A fitted model's guesses for materials that may not exist (not first-principles results).

formula & functional & remark & n-type barrier height [eV] \\
\hline
Mo₃Ge/GaN(0001̄) metal-semiconductor junction & ML-r2SCAN with HSE06 band edges & this method failed a lab check & 0.89 \\